Estimates for ideal, clean interfaces

According to ML-predicted r²SCAN+rVV10, Pnma Ca2Ge(100) on R-3m Al4C3(0001) has a work of separation per unit area of 0.73 J m⁻². According to ML-predicted r²SCAN+rVV10, Pm-3m RuAl(111) on P6/mmm TaB2(10-12) has a work of separation per unit area of 4.81 J m⁻². At the ML-predicted r²SCAN+rVV10 level, P42/mnm IrO2(100) on Pnma Ru2Si(001) shows a work of separation per unit area of 3.27 J m⁻². At the ML-predicted r²SCAN+rVV10 level, I4/mmm TiGa3(112) on R-3m Bi4Se3(0001) shows a work of separation per unit area of 0.79 J m⁻². At the ML-predicted r²SCAN+rVV10 level, P-3m1 Ta2C(10-10) on P63/mmc AgAlO2(11-20) (remark: this method failed a lab check: work of separation) shows a work of separation per unit area of 3.48 J m⁻². At the ML-predicted r²SCAN+rVV10 level, P6_3/mmc PtSb(10-11) on P4/mmm MnPt(110) shows a work of separation per unit area of 2.81 J m⁻². At the ML-predicted r²SCAN+rVV10 level, Pmmn TaNi3(001) on Pm-3m SrTiO3(110) (remark: this method failed a lab check: work of separation) shows a work of separation per unit area of 1.58 J m⁻². According to ML-predicted r²SCAN+rVV10, Fm-3m LaMg3(100) on P-3m1 Ho2O2Se(01-11) (remark: this method failed a lab check: work of separation) has a work of separation per unit area of 1.48 J m⁻².